# Output of a DFT surrogate for real and hypothetical materials (not calculations)

Crystal  Space group  System  Functional  Surface formation energy [J/m²]
Ag3Sc4SbS5  P1  (1-10) face  ML-r2SCAN+rVV10  0.70